Estimates for ideal, clean interfaces

Fm-3m Pt(110) on R-3m Sr2NI(10-14)
functional: estimated r2SCAN+rVV10
remark: this method failed a lab check: work of separation
interface separation energy: 2 J m⁻²

Ru(10-10) [P63/mmc]/Nb3Sn(100) [Pm-3n] stack
functional: estimated r2SCAN+rVV10
interface separation energy: 4.92 J m⁻²

Ti(0001) on Ta2B(101) (CuAl2 structure)
functional: estimated r2SCAN+rVV10
remark: this method has passed no lab check, and failed one on pairs that react
work of interfacial separation per unit area: 4.78 J m⁻²

YZn(110) [Pm-3m]/Cu(111) [Fm-3m] stack
functional: estimated r2SCAN+rVV10
interface separation energy: 2.9 J m⁻²

P6/mmm FeSn(0001) on Pm-3m MgAg(110)
functional: estimated r2SCAN+rVV10
interface separation energy: 2.36 J m⁻²

GaN(110) [F-43m]/RbSmO2(10-14) [R-3m] stack
functional: estimated r2SCAN+rVV10
interface separation energy: 0.84 J m⁻²

Pd4Se(100) [P-421c]/SnF4(001) [I4/mmm] stack
functional: estimated r2SCAN+rVV10
remark: this method failed a lab check: work of separation
interface separation energy: 0.52 J m⁻²

HfIr3(111) [Pm-3m]/ZnAl2O4(111) [Fd-3m] stack
functional: estimated r2SCAN+rVV10
remark: this method failed a lab check: work of separation
interface separation energy: 3.48 J m⁻²

Ti3SiC2(0001) [P63/mmc]/Ir3Si(101) [I4/mcm] stack
functional: estimated r2SCAN+rVV10
interface separation energy: 6.18 J m⁻²

Ta2Se(001) [P4/nmm]/Cu2HgSiSe4(110) [Pmn21] stack
functional: estimated r2SCAN+rVV10
remark: this method failed a lab check: work of separation
interface separation energy: 0.35 J m⁻²

Sc3InN(100) [Pm-3m]/ZnP2(001) [P43212] stack
functional: estimated r2SCAN+rVV10
remark: this method failed a lab check: work of separation
interface separation energy: 1.73 J m⁻²

MgSe2(110) [Pa-3]/GaP(110) [F-43m] stack
functional: estimated r2SCAN+rVV10
interface separation energy: 0.74 J m⁻²

Sn(110) [I41/amd]/CuInTe2(103) [I-42d] stack
functional: estimated r2SCAN+rVV10
remark: this method failed a lab check: work of separation
interface separation energy: 0.75 J m⁻²

Imma BaAg2(011) on Fm-3m Al(110)
functional: estimated r2SCAN+rVV10
interface separation energy: 1.26 J m⁻²

Pnma PtSi(011) on I4/mcm Co2B(110)
functional: estimated r2SCAN+rVV10
interface separation energy: 4.26 J m⁻²

Im-3m K(111) on Cmcm Hf3AlN(001)
functional: estimated r2SCAN+rVV10
interface separation energy: 0.82 J m⁻²

Al(111) [Fm-3m]/TaGe2(10-11) [P6222] stack
functional: estimated r2SCAN+rVV10
interface separation energy: 2.22 J m⁻²

MnGa(001) [P4/mmm]/Co2MnGa(110) [Fm-3m] stack
functional: estimated r2SCAN+rVV10
interface separation energy: 4.23 J m⁻²

Zn(0001) [P63/mmc]/BaSb2O6(10-12) [P-31m] stack
functional: estimated r2SCAN+rVV10
remark: this method failed a lab check: work of separation
interface separation energy: 1.25 J m⁻²

MoTe2(001) [P21/m]/C(100) [Fd-3m] stack
functional: estimated r2SCAN+rVV10
remark: this method failed a lab check: work of separation
interface separation energy: 0.92 J m⁻²

SrMoO4(112) [I41/a]/LuNbO4(010) [C2/c] stack
functional: estimated r2SCAN+rVV10
interface separation energy: 1.02 J m⁻²

Fm-3m ThN(100) on R-3c IrF3(10-14)
functional: estimated r2SCAN+rVV10
remark: this method failed a lab check: work of separation
interface separation energy: 4.64 J m⁻²

Y2C(0001) [R-3m]/BP(111)A [F-43m] stack
functional: estimated r2SCAN+rVV10
remark: this method failed a lab check: work of separation
interface separation energy: 3.04 J m⁻²

ZrN(100) [Fm-3m]/CaMg2Sb2(0001) [P-3m1] stack
functional: estimated r2SCAN+rVV10
remark: this method failed a lab check: work of separation
interface separation energy: 1 J m⁻²

Fm-3m LaH2(110) on F-43m TbNiSb(110)
functional: estimated r2SCAN+rVV10
remark: this method failed a lab check: work of separation
interface separation energy: 1.62 J m⁻²

Im-3m Li(100) on P4/nmm TaMoN(001)
functional: estimated r2SCAN+rVV10
interface separation energy: 1.5 J m⁻²

NbRuSb(100) [F-43m]/HfS2(0001) [P-3m1] stack
functional: estimated r2SCAN+rVV10
interface separation energy: 1.09 J m⁻²

Mg4Ta2O9(0001) [P-3c1]/BN(111)A [F-43m] stack
functional: estimated r2SCAN+rVV10
interface separation energy: 2.61 J m⁻²

MgAg(100) [Pm-3m]/ZrO2(001) [P42/nmc] stack
functional: estimated r2SCAN+rVV10
remark: this method failed a lab check: work of separation
interface separation energy: 1.31 J m⁻²

Gd2BiO2(001) [I4/mmm]/VN(100) [Fm-3m] stack
functional: estimated r2SCAN+rVV10
interface separation energy: 2.41 J m⁻²

MnPd(110) [P4/mmm]/NbAu2(10-10) [P6/mmm] stack
functional: estimated r2SCAN+rVV10
interface separation energy: 3.71 J m⁻²

P-31m Ta2N(10-10) on Pca21 ZrO2(100)
functional: estimated r2SCAN+rVV10
remark: this method failed a lab check: work of separation
interface separation energy: 3.3 J m⁻²